Values estimated by a neural network for known or invented materials (not calculations)

When tetragonal LaPt₁₂Al₃ in P4/mmm, tetragonal is calculated with ML-r2SCAN, the atomization energy per atom is 6.0 eV atom⁻¹.
We ran ML-r2SCAN on tetragonal LiMgGaP₂ in P4̄m2, tetragonal and found that its atomization energy per atom is 3.2 eV atom⁻¹.
We ran ML-r2SCAN on orthorhombic BiAlWO₆ in Pna2₁, orthorhombic and found that its atomization energy per atom is 5.8 eV atom⁻¹.
We ran ML-r2SCAN on Rb2U2MoO10 in P21/c and found that its atomization energy per atom is 6.0 eV atom⁻¹.
When monoclinic TbMn₂Sn₂ in P2₁/m, monoclinic is calculated with ML-r2SCAN, the atomization energy per atom is 3.8 eV atom⁻¹.
We ran ML-r2SCAN on orthorhombic TiCu₂Zn₄ in Cmmm, orthorhombic and found that its atomization energy per atom is 2.7 eV atom⁻¹.
We ran ML-r2SCAN on trigonal Th₃TaZnCo₁₀Ir in P3̄1m, trigonal and found that its atomization energy per atom is 5.3 eV atom⁻¹.
We ran ML-r²SCAN+rVV10 on orthorhombic Hf₃ScTi₂Co₂N₄ in Cmcm, orthorhombic and found that its atomization energy per atom is 6.8 eV atom⁻¹.
We ran ML-r2SCAN on trigonal ordered Sr₀.₆Ca₀.₄O in P3̄m1, trigonal and found that its atomization energy per atom is 5.4 eV atom⁻¹.
When orthorhombic C₂H₅N₂Br in Cmc2₁, orthorhombic is calculated with ML-r²SCAN+rVV10, the atomization energy per atom is 4.0 eV atom⁻¹.
We ran ML-r2SCAN on tetragonal BaPdPtGe₂ in P4/nmm, tetragonal and found that its atomization energy per atom is 4.7 eV atom⁻¹.
We ran ML-r2SCAN on ThSiNO in P2/m and found that its atomization energy per atom is 6.8 eV atom⁻¹.
When cubic Li₅AlHF₇ in P2₁3, cubic is calculated with ML-r2SCAN, the atomization energy per atom is 4.4 eV atom⁻¹.
We ran ML-r²SCAN+rVV10 on trigonal Ir₃Te₄ in P3̄m1, trigonal and found that its atomization energy per atom is 4.8 eV atom⁻¹.
When orthorhombic Na₂ZnGe in Cmcm, orthorhombic is calculated with ML-r²SCAN+rVV10, the atomization energy per atom is 2.2 eV atom⁻¹.
When rhombohedral MgW₆O₁₂ in R3̄, rhombohedral is calculated with ML-r2SCAN, the atomization energy per atom is 6.6 eV atom⁻¹.
We ran ML-r2SCAN on tetragonal SrRhAs in I4₁md, tetragonal and found that its atomization energy per atom is 4.3 eV atom⁻¹.
When orthorhombic CsGaAgRuO₆ in C222₁, orthorhombic is calculated with ML-r²SCAN+rVV10, the atomization energy per atom is 4.3 eV atom⁻¹.
We ran ML-r2SCAN on monoclinic Rb(H₃PO₄)(H₂PO₄) in P2₁/c, monoclinic and found that its atomization energy per atom is 4.4 eV atom⁻¹.
We ran ML-r2SCAN on Ce3Ge2Si in Cmcm and found that its atomization energy per atom is 4.9 eV atom⁻¹.
When monoclinic rubidium ditungstate in C2/c, monoclinic is calculated with ML-r2SCAN, the atomization energy per atom is 5.7 eV atom⁻¹.
When cubic Mg₄CoZn₃ in Im3̄m, cubic is calculated with ML-r2SCAN, the atomization energy per atom is 2.0 eV atom⁻¹.
When Mg8Te7Se in P-42m is calculated with ML-r²SCAN+rVV10, the atomization energy per atom is 3.2 eV atom⁻¹.
When orthorhombic ZrNiZn₂ in Pmmn, orthorhombic is calculated with ML-r2SCAN, the atomization energy per atom is 3.6 eV atom⁻¹.
We ran ML-r2SCAN on cubic SrLa₂ZnS₅ in I4̄3m, cubic and found that its atomization energy per atom is 5.0 eV atom⁻¹.
When monoclinic Ir₃FeGe₃ in P2, monoclinic is calculated with ML-r2SCAN, the atomization energy per atom is 5.6 eV atom⁻¹.
When rhombohedral C₂₁Ni₂₁ClO₃Sn in R3, rhombohedral is calculated with ML-r²SCAN+rVV10, the atomization energy per atom is 5.8 eV atom⁻¹.
When monoclinic Mg₅ScCrCo₆ in Cm, monoclinic is calculated with ML-r2SCAN, the atomization energy per atom is 3.4 eV atom⁻¹.
When rhombohedral Sc₂PSe in R3̄m, rhombohedral is calculated with ML-r²SCAN+rVV10, the atomization energy per atom is 5.5 eV atom⁻¹.
We ran ML-r2SCAN on orthorhombic Ra₂Sn in Pnma, orthorhombic and found that its atomization energy per atom is 2.7 eV atom⁻¹.
When cubic ZrAg₂Zn in Fm3̄m, cubic is calculated with ML-r2SCAN, the atomization energy per atom is 3.3 eV atom⁻¹.
When C8H6Br6O5 in P-1 is calculated with ML-r²SCAN+rVV10, the atomization energy per atom is 4.3 eV atom⁻¹.